Surrogate-model predictions

| Compound | Method | Remark | Work of separation W_sep [J/m2] |
|---|---|---|---|
| zinc-blende AlSb(110) covered by perovskite YCrO3(001) | ML-estimated r2SCAN+rVV10 | - | 1.26 |
| P6/mmm NbB2(10-11) on Fm-3m NiSi2(111) | ML-estimated r2SCAN+rVV10 | - | 2.28 |
| orthorhombic TlI(111) covered by fcc Cu(100) | ML-estimated r2SCAN+rVV10 | this method failed a lab check: work of separation | 0.86 |
| Pnma ZrGe(010) on Cm B4C(010) | ML-estimated r2SCAN+rVV10 | this method failed a lab check: work of separation | 3.26 |
| hexagonal MoC(10-10) covered by hcp Tl(0001) | ML-estimated r2SCAN+rVV10 | - | 1.58 |
| tetragonal Hf3Ge2(110) covered by antiperovskite Ti3InN(110) | ML-estimated r2SCAN+rVV10 | - | 3.99 |
| rhombohedral GaF3(01-12) covered by cubic FeNi3(110) | ML-estimated r2SCAN+rVV10 | this method failed a lab check: work of separation | 1.01 |
| tetragonal TaMoN(001) covered by B2 ErMg(110) | ML-estimated r2SCAN+rVV10 | - | 2.41 |
| hexagonal Ta5N6(0001) covered by cubic YZn(111) | ML-estimated r2SCAN+rVV10 | - | 3.45 |
| bcc K(110) covered by delafossite PtCoO2(01-12) | ML-estimated r2SCAN+rVV10 | - | 1.2 |
| Sn-terminated Zr2SnC(0001) with an Ir(001) overlayer | ML-estimated r2SCAN+rVV10 | this method has passed no lab check, and failed one on pairs that react | 4.34 |
| orthorhombic LaFeO3(100) covered by PbFCl-type CaHBr(001) | ML-estimated r2SCAN+rVV10 | - | 0.33 |
| cubic Ti2C(100) covered by hexagonal Pt2B(0001) | ML-estimated r2SCAN+rVV10 | - | 3.86 |
| cubic YIr2(100) covered by B27-TiB(101) | ML-estimated r2SCAN+rVV10 | - | 4.14 |
| P42/mnm Ti2N(210) on P4/mmm TiAlN2(001) [rock salt (100)] | ML-estimated r2SCAN+rVV10 | - | 3.35 |
| post-perovskite CaPtO3(010) covered by cubic NiAl(110) | ML-estimated r2SCAN+rVV10 | this method failed a lab check: work of separation | 2.86 |
| B2 TbMg(100) covered by D03 Fe3Al(100) | ML-estimated r2SCAN+rVV10 | - | 3.07 |
| MAX-phase Ti2GaN(0001) covered by cubic YB12(110) | ML-estimated r2SCAN+rVV10 | - | 5.7 |
| cubic LaN(100) covered by B2 PrMg(110) | ML-estimated r2SCAN+rVV10 | this method failed a lab check: work of separation | 1.17 |
| hexagonal AlB2(10-11) covered by hexagonal WN(10-10) | ML-estimated r2SCAN+rVV10 | - | 2.18 |
| ZnO(11−20) with an Au(001) overlayer | ML-estimated r2SCAN+rVV10 | this method failed a lab check: a work of adhesion's change between two substrates | 1.14 |
| orthorhombic Bi2SiO5(110) covered by ZrSi2-type HfGe2(010) | ML-estimated r2SCAN+rVV10 | this method failed a lab check: work of separation | 1.79 |
| Fm-3m Co(110) on F-43m ScPtSb(110) | ML-estimated r2SCAN+rVV10 | this method failed a lab check: work of separation | 2.95 |
| cubic SrSe(100) covered by ε-ZnO2H2(101) | ML-estimated r2SCAN+rVV10 | - | 0.51 |
| A15 Nb3Te(110) covered by CsCl-type ThTe(110) | ML-estimated r2SCAN+rVV10 | - | 2.67 |
| 4H SiC(11-20) covered by orthorhombic ScGe(111) | ML-estimated r2SCAN+rVV10 | this method failed a lab check: work of separation | 2.23 |
| PbFCl-type BaHCl(001) covered by cubic HfN(100) | ML-estimated r2SCAN+rVV10 | this method failed a lab check: work of separation | 0.72 |
| cubic Pd3Sn(100) covered by hexagonal YCu5(10-10) | ML-estimated r2SCAN+rVV10 | - | 3.78 |
| rhombohedral IrF3(0001) covered by fcc Cu(100) | ML-estimated r2SCAN+rVV10 | this method failed a lab check: work of separation | 2.29 |
| L12 HfIr3(100) covered by trigonal Ag2F(01-11) | ML-estimated r2SCAN+rVV10 | - | 3.23 |
| P63mc CdS(0001)A on F-43m AlAs(111)B | ML-estimated r2SCAN+rVV10 | - | 1.94 |
| scheelite CaWO4(001) covered by rhombohedral Ga2O3(01-12) | ML-estimated r2SCAN+rVV10 | - | 1.63 |